# Approximate values from a learned model

Task: estimate the ML-r2SCAN shifted to the HSE06 gap+SOC result for K3Ac2BiO6 (#12).
Answer: refractive index at long wavelengths 2.0

Task: estimate the ML-r2SCAN+rVV10 shifted to the HSE06 gap result for Rb2VTe2S (#152).
Answer: refractive index at long wavelengths 2.3

Task: estimate the ML-r2SCAN shifted to the HSE06 gap result for NaHSO4 (P21/c).
Answer: refractive index at long wavelengths 1.50

Q: What does ML-r2SCAN shifted to the HSE06 gap give for NiSn(AsO4)2 (#12)?
A: The refractive index at long wavelengths is 1.8.

Q: What does ML-r2SCAN+rVV10 shifted to the HSE06 gap give for Si5H10WC5 (#61)?
A: The refractive index at long wavelengths is 2.1.

Q: What does ML-r2SCAN shifted to the HSE06 gap give for Cs2RbHfOF5 (#107)?
A: The refractive index at long wavelengths is 1.54.

Task: estimate the ML-r2SCAN shifted to the HSE06 gap result for Ba2Ca(LuO3)2 (#12).
Answer: refractive index at long wavelengths 1.9

Task: estimate the ML-r2SCAN+U shifted to the HSE06 gap result for IrB2O4F (#61).
Answer: refractive index at long wavelengths 1.8

Q: What does ML-r2SCAN shifted to the HSE06 gap give for Ag2CdSnS4 (#31)?
A: The refractive index at long wavelengths is 2.5.

Task: estimate the ML-r2SCAN+rVV10 shifted to the HSE06 gap result for K2NaTlCl4 (#10).
Answer: refractive index at long wavelengths 1.7

Task: estimate the ML-r2SCAN+U shifted to the HSE06 gap result for NiWO3F2 (#63).
Answer: refractive index at long wavelengths 1.9

Task: estimate the ML-r2SCAN+rVV10 shifted to the HSE06 gap result for Rb2MgI2Br4 (C2/m).
Answer: refractive index at long wavelengths 2.0